Calculated results with some random noise added

## monoclinic HfO2 (P21/c), substitutional Sc on the Hf site with the Li_i defect as its nearest neighbour
approximate HSE06 results
charge-neutral pair binding energy: 5.64 eV